Estimates, from a fitted model

Columns: ML-estimated fundamental band gap [eV]; ML-estimated total thermal conductivity [W/(m K)]; ML-estimated bulk modulus [GPa]
DyTlO₃ is 2.54 3.53 151
Al1.29Ga0.71O3 is 6.95 10.0 221
Rh₀.₉₆Pd₀.₀₄Sb₃ is 0.24 6.8 104
BaPd₀.₃₂Zr₀.₆₈Se₃ is 0.94 0.67 51
Ag₀.₉₇Cu₀.₀₃BiSeO is 0.96 0.55 75
SnLuBO₄ is 3.52 2.33 88
Cd₀.₂₅Zn₀.₇₅Cr₂S₄ (Fd-3m, cubic) is 1.65 3.68 97
Sr₂ZnI₂Br₄ is 4.57 0.472 18.8